These calculated values have been blurred a little, so none is exact

[approximate HSE06] HfZrO4 (space group Pc), Al on Hf's site next to Ti on Hf's site, an ordered alloy (remark: Al_Hf–Ti_Hf can rearrange into a lower defect): binding energy (positive if they attract) (Al_Hf(-1) + Ti_Hf(-1) → Al_Hf–Ti_Hf(-2)) = -0.03 eV
[approximate HSE06] GaAs, N substitutional on As adjacent to a Cu substitutional on Ga (N(As)–Cu(Ga)): binding energy (positive if they attract) (Cu_Ga(-1) + N_As(0) → Cu_Ga–N_As(-1)) = 0.14 eV
[approximate HSE06] 2H-MoS2 (space group P63/mmc), S vacancy adjacent to a Ta substitutional on Mo (V(S)–Ta(Mo)): binding energy (positive if they attract) (between neutral defects) = 0.02 eV
[approximate HSE06] monoclinic Ga2O3, Ga vacancy adjacent to a N substitutional on O (V(Ga)–N(O)) (remark: N_O–v_Ga can rearrange into a lower defect; v_Ga can rearrange into a lower defect): binding energy (positive if they attract) (between neutral defects) = 2.86 eV
[approximate HSE06] GaN, interstitial F adjacent to a P substitutional on N (F(i)–P(N)) (remark: F_i can rearrange into a lower defect): binding energy (positive if they attract) (P_N(0) + F_i(-1) → P_N–F_i(-1)) = 0.34 eV